A machine-learned model estimated all of the following values to approximate the stated functional; they are not calculations or measurements. Some random noise has been added.

Density functional theory with estimated HSE puts the neutral binding energy (referenced to the two isolated neutral defects, positive if pairing is favoured) for an adsorbed H atom immediately neighbouring an extra Nb atom on the monolayer in WS2 monolayer at 2.0 eV.
This section concerns the Pd_{Si}-Sr_{Si} associate in zinc-blende SiGe (ordered alloy phase), whose E_b (neutral defects, energy cost of separating the pair) in estimated HSE is 1.4 eV.
The interfacial work of separation (both surfaces relaxed, impurity retained by the one that binds it more strongly) obtained with estimated r²SCAN for the Ta (110)/MoSi2 (001) (molybdenum disilicide type) interface after the addition of 0.83 ML of S (remark: not checked against measurements) is 1.0 J m⁻².
This section concerns the (S_O + Nb_i) complex in tetragonal SrTiO3 (I4/mcm, tetragonal), whose binding energy (energy cost of separating the pair) for neutral pair from neutral constituents in estimated HSE is 1.2 eV.
This section concerns the nickel-sulfur pair (Ni_Ga–S_O) in monoclinic Ga2O3, whose pairing energy (> 0 is attractive) for neutral pair from neutral constituents in estimated HSE is 1.0 eV.
Estimated HSE puts the neutral-pair binding energy for MoTe2 monolayer with the H_Mo substitutional defect sitting right next to substitutional P on the Mo site at 1.0 eV.
At the estimated HSE level, the pairing energy (positive = bound) for neutral defects for a Fe atom occupying a Mg lattice site adjacent to a Zr atom occupying a Mg lattice site in B1 MgO is about 2.04 eV.
The value we adopt for the estimated HSE E_bind for neutral defects (positive if bound) of a nearest-neighbor Si_Te–Ca_Cd pair in zinc-blende cadmium(II) telluride is -0.2 eV.
Entry for an interstitial Au atom where TaSn2 meets Si (100) (remark: an idealized interface): estimated r²SCAN interfacial dopant segregation energy = about -3.2 eV.
System: Y on Sn's site next to interstitial Zr in alpha-SnO (P4/nmm); functional: estimated HSE; binding energy (neutral defects, energy released on pairing): 0.8 eV.
The estimated HSE number for the binding energy (neutral defects, energy cost of separating the pair) of the Fe_i–H_Si pair in diamond cubic elemental silicon is about 2.50 eV.
The estimated r²SCAN relaxed work of adhesion for Ni (001)/Y2SiO5 (-111) (X2 oxyorthosilicate type) with 9.2 F atoms per square nanometre between film and substrate (remark: not checked against measurements) is 1.46 J m⁻².
The entry for the P2V complex in diamond cubic Si with the Zn interstitial attached records the estimated HSE capture energy (drop in energy on adding one neutral interstitial to the neutral cluster) as about 4.7 eV.
Property: dopant segregation energy (best interface site relative to the semiconductor interior, negative if the interface is preferred); system: the As_Si substitutional defect at the junction of a-Hf0.7Ga0.3O1.85 and SiGe3 (001) (remark: an idealized interface; a learned potential made the glass); estimated r²SCAN value: -0.5 eV.
